Estimated by a model fitted to DFT

α-Al2O3, As_Al-F_O complex
functional: ML-HSE06
defect-pair binding energy for As_Al(0) + F_O(+1) → As_Al–F_O(+1): 0.6 eV

beta-Ga2O3 (space group C2/m), Ba_Ga substitution next to a Ge_Ga substitution
functional: estimated HSE06
binding energy when E_F lies at the host's own trapped hole's level: -0.02 eV

monoclinic ZrO2, Be on Zr's site next to interstitial Be
functional: ML-HSE06
binding energy associated with Be_Zr(0) + Be_i(+2) → Be_Zr–Be_i(+2): 1.29 eV

wurtzite GaN, extra Li atom between lattice sites directly beside the Be_i defect
functional: ML-estimated HSE06
binding energy (positive if they attract) (Be_i(+2) + Li_i(+1) + 2 e⁻ → Be_i–Li_i(+1)): -0.13 eV

zinc-blende SiGe, complex of B replacing a Ge atom and an extra, interstitial Cr atom, an ordered alloy
functional: ML-estimated HSE06
equilibrium binding energy at the conduction band's bottom: 0.24 eV

monoclinic HfO2, extra O atom between lattice sites immediately neighbouring substitutional Ba on the Hf site
functional: estimated HSE06
charge-conserving binding energy for Ba_Hf(0) + O_i(0) → Ba_Hf–O_i(0): 1.6 eV

2H-MoS2 (space group P63/mmc), 1NN complex of Zn occupying one Mo site with Na occupying one Mo site
functional: ML-predicted HSE06
binding energy (positive if they attract) (between neutral defects): 1.51 eV

InGaZnO4 (space group P2/m), one F atom in place of a host O atom and a single Ti atom replacing Zn side by side, an ordered alloy
functional: ML-estimated HSE06
neutral-state association energy: -0.77 eV

bulk 2H-WSe2, Cl on Se's site next to Ti on W's site
functional: surrogate HSE06
binding energy at E_F = mid-gap: 1.4 eV

BN (space group F-43m), Ga_B-F_i complex
functional: estimated HSE06
neutral complex dissociation energy: 0.46 eV

diamond-cubic Ge, nearest-neighbor pair of Zn substituting for Ge and Sn substituting for Ge
functional: ML-estimated HSE06
binding energy (positive if they attract) (between neutral defects): 0.1 eV

4H-SiC (space group P63mc), complex of Na substituting for C and Ti substituting for Si
functional: ML-HSE06
complex binding energy, Na_C(+3) + Ti_Si(0) → Na_C–Ti_Si(+3): 0.98 eV

α-quartz SiO2 (space group P3221), Na interstitial paired with interstitial F at nearest-neighbour distance
functional: estimated HSE06
binding energy associated with F_i(-1) + Na_i(-1) → F_i–Na_i(-2): -0.08 eV

3C-GaP, Sn occupying one Ga site and Hf occupying one Ga site side by side
functional: ML-HSE06
binding energy (positive if they attract) (Fermi level at the conduction band's bottom): -0.23 eV

C (space group Fd-3m), F on C's site next to Sn on C's site
functional: ML-predicted HSE06
binding energy (positive if they attract) (F_C(+1) + Sn_C(0) → F_C–Sn_C(+1)): 3.68 eV

wurtzite ZnO (space group P63mc), 1NN complex of C substituting for O with Ge occupying one Zn site
functional: surrogate HSE06
stabilization energy of the pair in C_O(0) + Ge_Zn(+2) → C_O–Ge_Zn(+2): 0.78 eV

anatase (TiO2), extra Be atom between lattice sites next to an extra H atom between lattice sites
functional: surrogate HSE06
binding energy associated with Be_i(+2) + H_i(+1) → Be_i–H_i(+3): -0.12 eV

orthorhombic Si2N2O, Cu_Si-V_O pair
functional: ML-estimated HSE06
charge-neutral pair binding energy: 3.61 eV

zinc-blende CdTe, single Mn interstitial and the Ba-on-Cd substitution side by side
functional: ML-estimated HSE06
association energy for Ba_Cd(0) + Mn_i(0) → Ba_Cd–Mn_i(0): 0.04 eV

cubic Sc2O3 (space group Ia-3), P substituting for Sc paired with Ca substituting for Sc at nearest-neighbour distance
functional: estimated HSE06
binding energy of the -3 complex: -0.16 eV

silicon, extra Cl atom between lattice sites in the first coordination shell of the Ga_Si substitutional defect
functional: ML-estimated HSE06
binding energy (positive if they attract) (Fermi level at the conduction band's bottom): 0.69 eV

HfZrO4 (space group Pc), substitutional I on the O site immediately neighbouring the Mg-on-Hf substitution, an ordered alloy
functional: ML-estimated HSE06
fixed-charge binding energy for I_O(+3) + Mg_Hf(0) → I_O–Mg_Hf(+3): 3.03 eV

zinc-blende GaAs, Br_As-In_Ga pair
functional: ML-estimated HSE06
defect-pair binding energy for Br_As(+2) + In_Ga(0) → Br_As–In_Ga(+2): 0.09 eV

beta-Si3N4 (space group P63/m), Cd_Si-P_Si pair
functional: estimated HSE06
binding energy with the Fermi level at the conduction band's bottom: -1.91 eV

rhombohedral LaAlO3, Na on the La sublattice adjacent to a vacancy on the La sublattice
functional: estimated HSE06
Fermi-level-dependent binding energy at the conduction band's bottom: -0.85 eV

cubic ZnTe, Br_Te substitution next to substitutional Li on the Zn sublattice
functional: ML-predicted HSE06
binding energy at E_F = mid-gap: 0.75 eV

zinc-blende BAs, Zn on the B sublattice in the first coordination shell of one F atom in place of a host As atom
functional: ML-predicted HSE06
binding energy (positive if they attract) (between neutral defects): 2.86 eV

2H-AlN, vacancy left by a missing N atom and one Cd atom in place of a host Al atom side by side
functional: estimated HSE06
binding energy of the pair in charge state +2: 2.65 eV

wurtzite BeO, C on O's site next to Ge on Be's site
functional: ML-estimated HSE06
neutral binding energy: 6.51 eV

α-quartz GeO2, Br_O-Cr_i complex
functional: surrogate HSE06
defect-pair binding energy for Br_O(+1) + Cr_i(0) → Br_O–Cr_i(+1): 0.49 eV

tetragonal SrTiO3, complex of a Ge atom occupying a Sr site and In at a Ti site
functional: surrogate HSE06
binding energy evaluated at the conduction band's bottom: -0.05 eV

In0.5Ga0.5As, with In and Ga in alternate (001) planes (the real alloy is mostly random), Sc substituting for Ga next to the Br-on-As substitution
functional: surrogate HSE06
binding energy at E_F = the conduction band's bottom: 0.19 eV